Surrogate-model predictions

Ga-site Mg next to Ga-site Nb in As1 Ga1 was studied in ML-predicted HSE06, where its pairing energy (positive means attraction) for (Mg<sub>Ga</sub>–Nb<sub>Ga</sub>)[-1] from Mg<sub>Ga</sub>[-1] + Nb<sub>Ga</sub>[0] equals 0.05 eV.

P-site Cl next to Ga-site Y in Ga1 P1 was studied in surrogate HSE06, where its pairing energy (positive means attraction) for E<sub>F</sub> = E<sub>v</sub> + E<sub>g</sub>/2 equals 0.4 eV.

C-site Pt next to a C vacancy in 4H-SiC (P6<sub>3</sub>mc) was studied in ML-HSE06, where its pairing energy (positive means attraction) for (Pt<sub>C</sub>–V<sub>C</sub>)[+1] from Pt<sub>C</sub>[0] + V<sub>C</sub>[+1] equals 2.61 eV.

Hf-site In next to Hf-site Re in monoclinic HfO<sub>2</sub> was studied in estimated HSE06, where its pairing energy (positive means attraction) for (In<sub>Hf</sub>–Re<sub>Hf</sub>)[0] from In<sub>Hf</sub>[-1] + Re<sub>Hf</sub>[+1] equals 0.3 eV.

Within surrogate HSE06, Ga-site Ba next to In-site Ca in Ga1 In1 O4 Zn1 (P2/m) (an ordered alloy) is found to have a pairing energy (positive means attraction) for (Ba<sub>Ga</sub>–Ca<sub>In</sub>)[0] from Ba<sub>Ga</sub>[+1] + Ca<sub>In</sub>[-1] of 0.63 eV.

Within ML-HSE06, Al-site Ag next to Al-site Sn in corundum (Al<sub>2</sub>O<sub>3</sub>) is found to have a pairing energy (positive means attraction) for E<sub>F</sub> = E<sub>v</sub> + E<sub>g</sub>/2 of 1.11 eV.

Within estimated HSE06, Ga-site Ag next to Ga-site Li in Ga1 N1 is found to have a pairing energy (positive means attraction) for (Ag<sub>Ga</sub>–Li<sub>Ga</sub>)[-2] from Ag<sub>Ga</sub>[-1] + Li<sub>Ga</sub>[-1] of 0.23 eV.

Zr-site Ge next to a Mn interstitial in baddeleyite (ZrO<sub>2</sub>) was studied in ML-estimated HSE06, where its pairing energy (positive means attraction) for (Ge<sub>Zr</sub>–Mn<sub>i</sub>)[0] from Ge<sub>Zr</sub>[0] + Mn<sub>i</sub>[0] equals 0.94 eV.

Within estimated HSE06, interstitial Ga next to interstitial O in β-Ga2O3 (C2/m) is found to have a pairing energy (positive means attraction) for (Ga<sub>i</sub>–O<sub>i</sub>)[+3] from Ga<sub>i</sub>[+3] + O<sub>i</sub>[0] of 0.46 eV.

W-site Mg next to S-site N in 2H-WS<sub>2</sub> (P6<sub>3</sub>/mmc) was studied in ML-HSE06, where its pairing energy (positive means attraction) for n-type limit, E<sub>F</sub> = E<sub>c</sub> equals -1.15 eV.

Cl on Te's site next to interstitial K in zinc-blende CdTe (F-43m) was studied in ML-predicted HSE06, where its pairing energy (positive means attraction) for neutral defects equals 0.03 eV.

N-site C next to Al-site Nb in Al1 N1 was studied in ML-predicted HSE06, where its pairing energy (positive means attraction) for p-type limit, E<sub>F</sub> = E<sub>v</sub> equals -1.21 eV.